Estimates from a network trained on simulations for known or invented materials (not calculations)

crystal	symmetry	functional	G-modulus [GPa]
SbMgGa	P6̄2m, hexagonal	ML-r2SCAN	19.1